Neural-network predictions:

formula  symmetry  case  method  remark  result
orthorhombic In2AlN3  #36  vacant N site  ML-DD-RSH-CAM  further charges may be stable  (0/1+) thermodynamic transition level above the valence band edge 2.30 eV
trigonal Ru5SbC6 (10-14) surface  #164  -  ML-RPBE  -  RPBE adsorption energy of H -0.58 eV